Neural-network predictions for known or invented materials.

We ran ML-r2SCANh on Sr3PbV2O9 [#70] and found that its static k value is 22.8.
We ran ML-r2SCAN+U and HSE06 on Li3Fe2F7 [#15] and found that its static k value is 8.5.
We ran ML-r2SCAN, with HSE06's ε∞ on Pd2Ge3O8 [#31] and found that its static k value is 9.0.
When Nd5AgS8 [I-4] is calculated with ML-r2SCAN, the static k value is 25.0.